Output of a DFT surrogate (not first-principles results)

With ML-r2SCAN, we obtain for TiSi2 on ZnSe (110) an interface energy per unit area of 1.0 J m-2.
Calculations on In0.125Ga0.875As0.125P0.875/Ge on a (001) GaAs substrate with ML-HSE06 + SOC (remark: this method failed a lab check) yield a valence band offset (In0.125Ga0.875As0.125P0.875 relative to Ge) of -0.8 eV.
Calculations on Zr2MnSb3 (P-4m2) with ML-r2SCAN yield a plasma frequency of 3.4 eV.
With ML-r2SCAN+rVV10, we obtain for the (01-12) surface of CaGe2N2 (R-3m) an IP of 3.6 eV.
With ML-r2SCAN, we obtain for the (110) surface of Fe2Ga2LaSi (Pm) an E_surf of 1.2 J m-2.
With ML-r2SCAN, we obtain for the (112) surface plane of LaHfGa (P4/nmm, no. 129) a work function φ of 3.3 eV.
With ML-HSE06, we obtain for Li7Lu5PO13 (Cc, no. 9) an electronic part of the relative permittivity (ε_el) of 3.4.
With ML-r2SCAN+rVV10, we obtain for the (001) surface of TmB3O6 (P-1) (remark: 4f levels left out) an IP of 7.3 eV.
With ML-r2SCAN, we obtain for the (201) surface of Ta3Nb2Ru (C2/m) a work function φ of 3.8 eV.
Calculations on PrRhO3 (Pnma) with ML-r2SCAN+U (remark: without LO-TO splitting) yield a highest-frequency Γ mode without LO–TO splitting of 611 cm^-1.
Calculations on V(110) on LiNbO3(11−20) (lithium niobate structure) with ML-r2SCAN+rVV10 with HSE06 band edges yield an electron barrier height of 0.7 eV.
Calculations on dilute-limit Fe incorporation in face-centered cubic Pt with ML-r2SCAN yield a solution energy referenced to the solute's elemental chemical potential of -1.4 eV.
With ML-r2SCAN with HSE06 band edges, we obtain for P on the Si site (PSi) in wurtzite-stannite Ag2ZnSiS4 (under the most favorable growth conditions for the defect) (remark: further charges may be stable) a formation energy (E_F = E_g/2) of 0.9 eV.
With ML-r2SCAN+rVV10, we obtain for ScBiSe3 (Fdd2, no. 43) a ΔE_f of -1.2 eV per atom.
With ML-HSE06, we obtain for Te vacancy in Tb3ONTe2 (C2/m) (remark: further charges may be stable; 4f levels left out) an ε(+1/0) − E_v of 1.9 eV.
With ML-r2SCAN, we obtain for Ti4SbN3 (R-3m, no. 166) an electrical resistivity at 300 K of 46 micro-ohm cm.